None of the values below was calculated or measured; each is a machine-learned estimate of what the named method would yield. Some random noise has been added.

We consider As on Si's site next to C on N's site in beta-Si3N4 (P63/m), for which the ML-predicted HSE E$_{b}$ (energy released on pairing) for neutral pair from neutral constituents is 4.7 eV.
ML-predicted HSE predicts the association energy for neutral defects (energy released on pairing) for Cl on Te's site next to H on Te's site in zinc-blende CdTe (F-43m) to be 0.8 eV.
Modelling Cr on Zn's site next to interstitial H in wurtzite ZnO (P63mc) with ML-predicted HSE, one finds that the binding energy of the complex (> 0 is attractive) for neutral pair from neutral constituents is 1.1 eV.
Applied to the magnesium-nitrogen pair (Mg<sub>Zn</sub>–N<sub>i</sub>) in zincblende zinc monosulfide (F-43m), ML-predicted HSE gives the binding energy E<sub>b</sub> for neutral defects (> 0 is attractive) as 0.64 eV.
Applied to a single fluorine adatom as a nearest neighbour of one tungsten atom adsorbed on the sheet in single-layer WSe₂, ML-predicted HSE gives the pair stabilization energy (energy saved by combining two neutral defects into a neutral complex) as about 2.2 eV.
The entry for Br on As's site next to Pt on Ga's site in zinc-blende GaAs (F-43m) records the ML-predicted HSE complex binding energy (neutral pair from neutral constituents, positive if bound) as 0.9 eV.
As for a selenium–vacancy defect pair (Se(C)–v(C)) in 4H-silicon carbide, the binding energy (neutral defects, positive = bound) with ML-predicted HSE comes out at 2.9 eV.
Property: binding energy (positive if they attract) (between neutral defects); system: a vacancy of O next to Li on Hf's site in monoclinic HfO2 (P21/c); ML-predicted HSE value: about 7.35 eV.
System: Cu(i)-Hf(i) in tetragonal SnO; functional: ML-predicted HSE; binding energy for neutral pair from neutral constituents (positive if bound): 0.1 eV.
According to ML-predicted HSE, the E_bind for neutral pair from neutral constituents (> 0 is attractive) for an interstitial hafnium atom complexed with a germanium atom occupying a gallium lattice site in beta-Ga₂O₃ equals about 0.5 eV.
The short answer is that the ML-predicted HSE neutral-pair binding energy (positive when the pair is more stable than its separate neutral parts) for substitutional silicon on the S site immediately neighbouring the Mo_W substitutional defect in single-layer WS₂ is 1.0 eV.
ML-predicted HSE binding energy (positive if they attract) (between neutral defects) for the W_Cu-Au_i complex in cuprite copper(I) oxide: 3.17 eV.
